Estimates for ideal, clean interfaces

1. P-31m Ta2N(10-10)/Pnma Nb2C(100): surrogate r2SCAN+rVV10 work of separation 3.9 J/m²
2. I4/mcm Mo5Si3(101) on R-3c TeO3(01-12): surrogate r2SCAN+rVV10 (remark: this method failed a lab check: work of separation) work of separation 5.3 J/m²